Surrogate-model predictions

Task: estimate the surrogate r2SCAN+rVV10 result for NdMg2(100) (Fd-3m) deposited on RbSmS2(10-14) (R-3m) (remark: this method failed a lab check: work of separation).
Answer: ideal work of separation 1.17 J m⁻²

Task: estimate the surrogate r2SCAN+rVV10 result for C2/m TiO(001) on Fm-3m Au(111).
Answer: ideal work of separation 2.34 J m⁻²

Q: What does surrogate r2SCAN+rVV10 give for V6Si5(011) (Ibam) deposited on GeTe(111) (Fm-3m) (remark: this method failed a lab check: work of separation)?
A: The ideal work of separation is 1.77 J m⁻².

Task: estimate the surrogate r2SCAN+rVV10 result for Ce2N2Se(01-11) (P-3m1) deposited on NaInS2(10-14) (R-3m).
Answer: ideal work of separation 1.02 J m⁻²

Task: estimate the surrogate r2SCAN+rVV10 result for MnO2(110) (P4_2/mnm) deposited on CuGaSe2(101) (I-42d).
Answer: ideal work of separation 1.15 J m⁻²

Q: What does surrogate r2SCAN+rVV10 give for TaIrTe4(001) (Pmn2_1) deposited on Li(110) (Im-3m)?
A: The ideal work of separation is 1.21 J m⁻².

Q: What does surrogate r2SCAN+rVV10 give for ThN(100) (Fm-3m) deposited on UO3(100) (Pm-3m) (remark: this method failed a lab check: work of separation)?
A: The ideal work of separation is 2.7 J m⁻².

Task: estimate the surrogate r2SCAN+rVV10 result for Hf5Si3(10-10) (P6_3/mcm) deposited on TiRe(110) (Pm-3m).
Answer: ideal work of separation 5.34 J m⁻²

Task: estimate the surrogate r2SCAN+rVV10 result for Ir3Si(101) (I4/mcm) deposited on V5Si3(110) (I4/mcm).
Answer: ideal work of separation 5.39 J m⁻²

Task: estimate the surrogate r2SCAN+rVV10 result for Mg(10-11) (P6_3/mmc) deposited on CuFeO2(01-12) (R-3m) (remark: this method failed a lab check: work of separation).
Answer: ideal work of separation 1.45 J m⁻²

Task: estimate the surrogate r2SCAN+rVV10 result for Fm-3m Pt(110) on I41md NbAs(001).
Answer: ideal work of separation 5.28 J m⁻²

Task: estimate the surrogate r2SCAN+rVV10 result for CuBSe2(110) (I-42d) deposited on HfO2(110) (Pca2_1).
Answer: ideal work of separation 1.06 J m⁻²

Task: estimate the surrogate r2SCAN+rVV10 result for Tm2O2S(0001) (P-3m1) deposited on SrSe(100) (Fm-3m).
Answer: ideal work of separation 0.56 J m⁻²

Task: estimate the surrogate r2SCAN+rVV10 result for Ta(110) (Im-3m) deposited on Cu2ZnGeS4(001) (I-42m) (remark: this method failed a lab check: work of separation).
Answer: ideal work of separation 2.95 J m⁻²

Q: What does surrogate r2SCAN+rVV10 give for TaGe2(0001) (P6_222) deposited on RuGa2(001) (Fddd) (remark: this method failed a lab check: work of separation)?
A: The ideal work of separation is 3.78 J m⁻².

Q: What does surrogate r2SCAN+rVV10 give for Re(0001)/CaWO4(001) (scheelite type) (remark: this method failed a lab check: a work of adhesion's change between two substrates)?
A: The ideal work of separation is 0.94 J m⁻².

Q: What does surrogate r2SCAN+rVV10 give for Pm-3m CoAl(100) on Fm-3m NaBr(100) (remark: this method failed a lab check: work of separation)?
A: The ideal work of separation is 0.99 J m⁻².

Task: estimate the surrogate r2SCAN+rVV10 result for Ir(001)/CoSi(001) (FeSi type) (remark: this method has passed no lab check, and failed one on pairs that react).
Answer: ideal work of separation 4.66 J m⁻²

Q: What does surrogate r2SCAN+rVV10 give for Pd13Te3(100) (Fd-3m) deposited on ZrIr3(100) (Pm-3m)?
A: The ideal work of separation is 4.12 J m⁻².

Task: estimate the surrogate r2SCAN+rVV10 result for SrTl(110) (Pm-3m) deposited on SrMg(111) (Pm-3m).
Answer: ideal work of separation 1.14 J m⁻²

Q: What does surrogate r2SCAN+rVV10 give for Cmcm ScSi(001) on Im-3m Cr(100)?
A: The ideal work of separation is 2.48 J m⁻².

Q: What does surrogate r2SCAN+rVV10 give for Pmmn Cu3Al(100) on Pnma TiB(001)?
A: The ideal work of separation is 3.51 J m⁻².

Task: estimate the surrogate r2SCAN+rVV10 result for YSi(010) (Cmcm) deposited on MgB2(10-10) (P6/mmm).
Answer: ideal work of separation 2.8 J m⁻²

Q: What does surrogate r2SCAN+rVV10 give for F-43m SiGe(110) on Fm-3m K2O(110)?
A: The ideal work of separation is 1.49 J m⁻².

Task: estimate the surrogate r2SCAN+rVV10 result for R-3m KPrO2(0001) on P42/mmc PtS(100).
Answer: ideal work of separation 1.03 J m⁻²

Q: What does surrogate r2SCAN+rVV10 give for Fddd TiSi2(010) on P21/c MoO2(010)?
A: The ideal work of separation is 2.07 J m⁻².

Q: What does surrogate r2SCAN+rVV10 give for FeRh(110) (Pm-3m) deposited on BaCu2Se2(101) (Pnma) (remark: this method failed a lab check: work of separation)?
A: The ideal work of separation is 1.93 J m⁻².

Q: What does surrogate r2SCAN+rVV10 give for Y4C5(010) (Pbam) deposited on CaGe2O5(010) (P-1) (remark: this method failed a lab check: work of separation)?
A: The ideal work of separation is 1.62 J m⁻².

Q: What does surrogate r2SCAN+rVV10 give for Fm-3m Rh(110) on Pm-3m BaMoO3(111)?
A: The ideal work of separation is 3.7 J m⁻².

Q: What does surrogate r2SCAN+rVV10 give for Mo(110)/TaB(101) (CrB type) (remark: this method has passed no lab check, and failed one on pairs that react)?
A: The ideal work of separation is 4.64 J m⁻².

Q: What does surrogate r2SCAN+rVV10 give for Pd(001)/Ca-terminated CaSnO3(010) (orthorhombic perovskite type) (remark: this method failed a lab check: a work of adhesion's change between two substrates)?
A: The ideal work of separation is 1.22 J m⁻².

Task: estimate the surrogate r2SCAN+rVV10 result for ScAl3(110) (Pm-3m) deposited on NbGe2(10-10) (P6_222).
Answer: ideal work of separation 2.96 J m⁻²